Estimated by a model fitted to DFT

interface between Cd(0001) and B-terminated W2B(001) by estimated r2SCAN+rVV10 (remark: this method has passed no lab check, and failed one on pairs that react) => work of separation 1.73 J/m²
CsCl-type TbZn(110) on an orthorhombic ZrPtGe(001) substrate by estimated r2SCAN+rVV10 => work of separation 3.12 J/m²
WC-type MoP(10-11) on a hexagonal MgB2(0001) substrate by estimated r2SCAN+rVV10 => work of separation 4.28 J/m²
hexagonal Ru7B3(10-10) on an orthorhombic CrB(010) substrate by estimated r2SCAN+rVV10 => work of separation 5.41 J/m²
rhombohedral PtTe(0001) on a cubic ZnSe(111)A substrate by estimated r2SCAN+rVV10 (remark: this method failed a lab check: work of separation) => work of separation 0.52 J/m²
Ce(111) on HfO2(100) (polar orthorhombic hafnia structure) by estimated r2SCAN+rVV10 (remark: this method failed a lab check: a work of adhesion's change between two substrates) => work of separation 2.05 J/m²
Pm-3m HoHg(110) on Fm-3m YB12(110) by estimated r2SCAN+rVV10 => work of separation 3.21 J/m²
cubic V3Sn(110) on a fcc Au(110) substrate by estimated r2SCAN+rVV10 => work of separation 4.45 J/m²
Fm-3m CaS(100) on R-3m CdCl2(0001) by estimated r2SCAN+rVV10 => work of separation 0.24 J/m²
rhombohedral Ni3C(11-23) on a bcc Li(110) substrate by estimated r2SCAN+rVV10 => work of separation 2.51 J/m²
cubic Co2MnGa(110) on a cubic ZnGa2O4(110) substrate by estimated r2SCAN+rVV10 (remark: this method failed a lab check: work of separation) => work of separation 1.96 J/m²
interface between Zn(0001) and B-terminated ScB2(11−21) by estimated r2SCAN+rVV10 (remark: this method has passed no lab check, and failed one on pairs that react) => work of separation 2.52 J/m²
interface between Cu3Au(111) and Si-terminated V3Si(111) by estimated r2SCAN+rVV10 (remark: this method has passed no lab check, and failed one on pairs that react) => work of separation 3.25 J/m²
β-Mo2N(101) on a cubic Mo3Ge(100) substrate by estimated r2SCAN+rVV10 => work of separation 5.26 J/m²
orthorhombic Ba3P4(100) on a cubic Li2Te(110) substrate by estimated r2SCAN+rVV10 => work of separation 0.68 J/m²
I4/mcm Mo5Si3(110) on Fm-3m Ir(111) by estimated r2SCAN+rVV10 => work of separation 5.3 J/m²
pyrochlore Bi2Ru2O7(110) on a fcc Cu(110) substrate by estimated r2SCAN+rVV10 => work of separation 2.21 J/m²
Pmn21 AgCu2PS4(010) on I4/mcm RbN3(100) by estimated r2SCAN+rVV10 => work of separation 0.41 J/m²
orthorhombic Pd7Se4(110) on a hexagonal TaB2(0001) substrate by estimated r2SCAN+rVV10 => work of separation 3.88 J/m²
chalcopyrite MgGeAs2(110) on a cubic CdTe(110) substrate by estimated r2SCAN+rVV10 => work of separation 0.57 J/m²
C49 ZrSi2(010) on a cubic CaSe(100) substrate by estimated r2SCAN+rVV10 (remark: this method failed a lab check: work of separation) => work of separation 0.94 J/m²
Pm-3m PrCd(100) on P213 PtAl(100) by estimated r2SCAN+rVV10 => work of separation 2.71 J/m²
hexagonal Mg(10-10) on a hexagonal Zr(10-11) substrate by estimated r2SCAN+rVV10 => work of separation 2.21 J/m²
trigonal Te(10-10) on a tetragonal GeO2(110) substrate by estimated r2SCAN+rVV10 => work of separation 0.36 J/m²
P42/mnm MgF2(110) on I-42d ZnSnSb2(100) by estimated r2SCAN+rVV10 => work of separation 0.23 J/m²
interface between Al(001) and α-cristobalite-type SiO2(101) by estimated r2SCAN+rVV10 (remark: this method failed a lab check: a work of adhesion's change between two substrates) => work of separation 0.2 J/m²
cubic LaRu2(111) on a hexagonal HfB2(0001) substrate by estimated r2SCAN+rVV10 => work of separation 4.79 J/m²
C15 YRh2(100) on a hexagonal GaN(10-10) substrate by estimated r2SCAN+rVV10 (remark: this method failed a lab check: work of separation) => work of separation 2.8 J/m²
P63/mmc Er(10-10) on Pnma PtSi(011) by estimated r2SCAN+rVV10 => work of separation 3.93 J/m²
cubic Fe(110) on a D03 LaMg3(100) substrate by estimated r2SCAN+rVV10 => work of separation 2.71 J/m²
P63/mmc Co(10-10) on R-3m KLaTe2(01-12) by estimated r2SCAN+rVV10 (remark: this method failed a lab check: work of separation) => work of separation 1.35 J/m²
trigonal HfTe2(0001) on a MAX-phase Ti2GaN(0001) substrate by estimated r2SCAN+rVV10 => work of separation 1.75 J/m²